## a-Sc<sub>0.49</sub>Si<sub>0.44</sub>Mg<sub>0.07</sub>O<sub>x</sub>N<sub>y</sub> (N/(N+O) = 0.2)
ML-r2SCAN results
remark: a learned potential made the glass
predicted band gap including tail states: 3.3 eV